Formula; Space group; Method; Remark; Result
Mg4IrZn2; R-3m; ML-DFT-r2SCAN; probably metallic, and in good metals electrons carry most of the heat; minimum lattice thermal conductivity 0.79 W/mK
In2Te2S; I41md, #109; ML-DFT-r2SCAN; -; largest shear piezoelectric strain coefficient 11 pC/N